## Mo2B on InAs(110)
ML-r2SCAN with HSE06 band edges results
remark: this method failed a lab check
electron barrier: -0.52 eV

## Nb₃Pb/3C-SiC (100) metal-semiconductor junction
ML-r2SCAN with HSE06 band edges results
remark: this method failed a lab check
electron barrier: 0.37 eV

## PtGa₂/Si (100) metal-semiconductor junction
ML-r2SCAN with HSE06 band edges results
remark: this method failed a lab check
electron barrier: 0.72 eV

## W/O-terminated diamond (111) metal-semiconductor junction
ML-r2SCAN with HSE06 band edges results
remark: this method failed a lab check
electron barrier: 3.16 eV

## Ti₃Ir/6H-SiC (0001̄) metal-semiconductor junction
ML-r2SCAN with HSE06 band edges results
remark: this method failed a lab check
electron barrier: 0.82 eV

## PtPb₄/GaN (0001̄) metal-semiconductor junction
ML-r2SCAN with HSE06 band edges results
remark: this method failed a lab check
electron barrier: 2.05 eV

## ZrNi₂Ga/GaN (0001̄) metal-semiconductor junction
ML-r2SCAN with HSE06 band edges results
remark: this method failed a lab check
electron barrier: 1.03 eV

## CaAg on AlSb(001)
ML-r2SCAN with HSE06 band edges results
remark: this method failed a lab check
electron barrier: 0.49 eV

## TiAl3 on Ga2AsSb(110)
ML-r2SCAN with HSE06 band edges results
remark: this method failed a lab check
electron barrier: 0.05 eV

## V₃Sn/ZnTe (001) metal-semiconductor junction
ML-r2SCAN with HSE06 band edges results
remark: this method failed a lab check
electron barrier: 1.36 eV

## Cu₂As/Si (110) metal-semiconductor junction
ML-r2SCAN with HSE06 band edges results
remark: this method failed a lab check
electron barrier: 0.54 eV

## Pt₃Zn/4H-SiC (0001) metal-semiconductor junction
ML-r2SCAN with HSE06 band edges results
remark: this method failed a lab check
electron barrier: 1.88 eV

## AuZn/c-BN (001) metal-semiconductor junction
ML-r2SCAN with HSE06 band edges results
remark: this method failed a lab check
electron barrier: 3.18 eV

## Na/ZnO (0001̄) metal-semiconductor junction
ML-r2SCAN with HSE06 band edges results
remark: this method failed a lab check
electron barrier: 0.31 eV

## YGe/AlGaN₂ (101̄0) metal-semiconductor junction
ML-r2SCAN with HSE06 band edges results
remark: this method failed a lab check
electron barrier: 1.79 eV

## Ti₃Ir/Si (100) metal-semiconductor junction, with Bi segregated at the interface
ML-r2SCAN with HSE06 band edges results
remark: this method failed a lab check
electron barrier: 0.29 eV

## Zr₂Cu/diamond (110) metal-semiconductor junction
ML-r2SCAN with HSE06 band edges results
remark: this method failed a lab check
electron barrier: 4.36 eV

## Er5Si3 on Si(111), with segregated N
ML-r2SCAN with HSE06 band edges results
remark: this method failed a lab check; 4f levels left out
electron barrier: 0.33 eV

## LaSn₃/β-Ga₂O₃ (100) metal-semiconductor junction
ML-r2SCAN with HSE06 band edges results
remark: this method failed a lab check
electron barrier: 0.29 eV

## Nb₄N₅/ZnSe (001) metal-semiconductor junction
ML-r2SCAN with HSE06 band edges results
remark: this method failed a lab check
electron barrier: 1.14 eV

## MoRh3 on GaP(001)
ML-r2SCAN with HSE06 band edges results
remark: this method failed a lab check
electron barrier: 1.22 eV

## Pd₂Ga/N-terminated diamond (100) metal-semiconductor junction
ML-r2SCAN with HSE06 band edges results
remark: this method failed a lab check
electron barrier: 3.29 eV

## NbPtSi/CdS (0001̄) metal-semiconductor junction
ML-r2SCAN with HSE06 band edges results
remark: this method failed a lab check
electron barrier: 0.49 eV

## NiSb/ZnO (0001̄) metal-semiconductor junction
ML-r2SCAN with HSE06 band edges results
remark: this method failed a lab check
electron barrier: 0.39 eV